Estimated by a model fitted to DFT

We ran ML-predicted r2SCAN+rVV10 on Fd-3m C(110) on Pnma P2O5(100) and found that its separation work is 0.2 J/m².

We ran ML-predicted r2SCAN+rVV10 on Ni₂Ge(001) on Nb₂₁S₈(110) and found that its separation work is 4.7 J/m².

We ran ML-predicted r2SCAN+rVV10 on PtCoO₂(0001) on Ti₆Ge₅(110) and found that its separation work is 6.1 J/m².

We ran ML-predicted r2SCAN+rVV10 on Sr(001)/NbB(111) (remark: this method has passed no lab check, and failed one on pairs that react) and found that its ideal work of separation (W_sep) is 1.7 J/m².

When Pb(100) on Cu₂CdSnS₄(001) is calculated with ML-predicted r2SCAN+rVV10 (remark: this method failed a lab check: work of separation), the separation work is 0.5 J/m².

We ran ML-predicted r2SCAN+rVV10 on ScGe(111) on MoO₃(100) (remark: this method failed a lab check: work of separation) and found that its separation work is 1.7 J/m².

When Zr₃GeO₈(001) on MgCN₂(011̄2) is calculated with ML-predicted r2SCAN+rVV10, the separation work is 0.8 J/m².

When P6/mmm ZrB2(10-11) on P213 PtAl(100) is calculated with ML-predicted r2SCAN+rVV10, the separation work is 3 J/m².